Surrogate-model predictions.

Q: What does ML-r2SCAN+rVV10 give for Li(110)/4H SiC(10-10) (remark: this method failed a lab check)?
A: The work of separation per unit area is 2.6 J/m².